All values below are estimates from a machine-learned model of what the named method would give, not calculations or measurements. Some random noise has been added.

The surrogate r2SCAN result for the relaxed adhesion energy (work per area to split the interface, minimized over which surface keeps the impurity) of Al3Sc(111) in contact with molybdenum disilicide-type WSi2(001) across an interface containing F at 0.33 monolayer coverage (remark: not checked against measurements) is about 0.69 J/m2.
We report the surrogate r2SCAN+rVV10 work of separation (relaxed, with the impurity staying on whichever surface gives the lower energy) for Cu(001) deposited over N at an areal density of 11.6 nm^-2 on W5Si3(101) (W5Si3 structure) (remark: this method has passed no lab check, and failed one on pairs that react) as about 2.0 J/m².
For the Fe(110)/La-ended La2SiO5(010) (X1 oxyorthosilicate structure) interface after the addition of Cl at an areal density of 6.5 nm^-2 (remark: this method failed a lab check: a work of adhesion's change between two substrates), the surrogate r2SCAN+rVV10 relaxed film-substrate work of separation is 0.7 J/m2.
Density functional theory with surrogate r2SCAN puts the work of separation after relaxation for the Ir(001)/Li2SiO3(100) (lithium metasilicate structure) junction incorporating N at a coverage of 0.45 ML (remark: not checked against measurements) at 0.0 J/m2.
Surrogate r2SCAN puts the interfacial work of separation for Zr(0001) deposited over 10.1 atoms of N per square nanometre on Hf-ended aluminium diboride-type HfB2(0001) (remark: not checked against measurements) at 4.4 J/m².
For reference, the surrogate r2SCAN+rVV10 relaxed interfacial work of separation for a layer of Pd(001) on a substrate of ζ-Fe2N-type W2C(111) with 0.93 ML of B sandwiched between them (remark: this method has passed no lab check, and failed one on pairs that react) is 3.64 J/m2.
Surrogate r2SCAN+rVV10 predicts the relaxed work of separation (cost per unit area of detaching the film, with the impurity on the more favourable face) for a film of NiAl(110) on ReB2(11-20) (rhenium diboride structure) with a sheet density of 8.0e14 N atoms per cm² at the interface (remark: this method has passed no lab check, and failed one on pairs that react) to be about 3.6 J/m2.
For reference, the surrogate r2SCAN+rVV10 relaxed separation work (lower of the values for leaving the impurity on the film or on the substrate) for the interface between Cu(111) and Ru-ended caesium chloride-type RuSi(111) containing 7.8 atoms/nm² of N (remark: this method has passed no lab check, and failed one on pairs that react) is 2.28 J/m2.
The entry for Fe(110) bonded to monoclinic tungsten trioxide-type WO3(001) with 3.7e14 atoms/cm² of O in between (remark: this method failed a lab check: a work of adhesion's change between two substrates) records the surrogate r2SCAN+rVV10 relaxed interfacial work of separation as 1.0 J/m².
Next is a layer of Al3Sc(111) on a substrate of B-ended aluminium diboride-type HfB2(0001) with 11.8 atoms/nm² of Cl sandwiched between them (remark: not checked against measurements), where surrogate r2SCAN puts the relaxed work of separation (cost per unit area of detaching the film, with the impurity on the more favourable face) at about 0.5 J/m².
[surrogate r2SCAN+rVV10] The relaxed work of separation (cost per unit area of detaching the film, with the impurity on the more favourable face) for Pd(111) bonded to X2 oxyorthosilicate-type Y2SiO5(001) with N at 0.73 monolayer coverage in between (remark: this method failed a lab check: a work of adhesion's change between two substrates) is about 0.4 J/m2.
This section concerns Pb(001) bonded to RhSi(110) (FeSi structure) with an amount of Mg equivalent to 1.19 ML in between (remark: not checked against measurements), whose relaxed work of separation (cost per unit area of detaching the film, with the impurity on the more favourable face) in surrogate r2SCAN is 1.0 J/m2.
